Source of all values: a machine-learned model estimating the named method's output, not calculations or measurements. Some random noise has been added.

For the relaxed separation energy per unit area of a film of Au(111) on LaScO3(001) (orthorhombic perovskite structure) with 7.2e14 atoms/cm² of B at the interface (remark: this method failed a lab check: a work of adhesion's change between two substrates), surrogate r2SCAN+rVV10 yields 1.76 J/m².
With exchange and correlation described by surrogate r2SCAN+rVV10, the film-substrate work of separation (including relaxation, with the impurity remaining on the surface where it is more stable) for Sn(100) deposited over 13.4 O atoms per square nanometre on SrO(110) (rock salt structure) (remark: this method failed a lab check: a work of adhesion's change between two substrates) is about 0.6 J/m2.
With exchange and correlation described by surrogate r2SCAN, the separation energy per unit area (after relaxation, impurity kept on the side that minimizes the energy) for an interface holding N at an areal density of 7.9 nm^-2 between TiN(001) and Mo-ended Mo3Si(110) (A15 structure) (remark: not checked against measurements) is 1.3 J/m2.
For reference, the surrogate r2SCAN work of separation for a layer of Co(0001) on a substrate of Y2O3(110) (bixbyite structure) with F at an areal density of 6.3 nm^-2 sandwiched between them (remark: not checked against measurements) is about 1.48 J/m2.
Checked the surrogate r2SCAN film-substrate work of separation (including relaxation, with the impurity remaining on the surface where it is more stable) for the RuAl(110)-on-rhombohedral perovskite-type LaAlO3(10-14) interface carrying P at an areal density of 12.3 nm^-2 (remark: not checked against measurements) and got about 0.8 J/m².
Result for an overlayer of TiAl(101) on tetragonal zirconia-type HfO2(001) with 5.2 atoms of Mn per square nanometre at the buried interface (remark: not checked against measurements), surrogate r2SCAN level, impurity-modified work of separation: 1.6 J/m2.
System: the interface between W(110) and Hf-ended orthorhombic perovskite-type SrHfO3(101) containing P at 1.5 atoms per nm² (remark: not checked against measurements); functional: surrogate r2SCAN; relaxed work of separation (impurity left on the energetically preferred surface): 1.3 J/m2.
Our surrogate r2SCAN estimate of the relaxed separation work for the AgMg(110)/MoB(112) (α-MoB structure) interface after the addition of 10.4 atoms of H per square nanometre (remark: not checked against measurements) is 1.2 J/m2.
Modelling a layer of CuAu(101) on a substrate of ZrO2(001) (tetragonal zirconia structure) with H at a coverage of 0.80 ML sandwiched between them (remark: this method failed a lab check: a work of adhesion's change between two substrates) with surrogate r2SCAN+rVV10, one finds that the relaxed work of separation is about 0.49 J/m2.
In surrogate r2SCAN+rVV10, the work of separation (relaxed, with the impurity staying on whichever surface gives the lower energy) associated with Pb(001)/NiSi(011) (MnP structure) with N impurities at 8.1e14 cm⁻² between film and substrate (remark: this method has passed no lab check, and failed one on pairs that react) is 1.12 J/m2.
For Pt(001) on orthorhombic perovskite-type NaTaO3(120) with B at an areal density of 2.7 nm^-2 between them (remark: this method failed a lab check: a work of adhesion's change between two substrates), the work of separation (relaxed, with the impurity staying on whichever surface gives the lower energy) at the surrogate r2SCAN+rVV10 level of theory is 1.29 J/m².
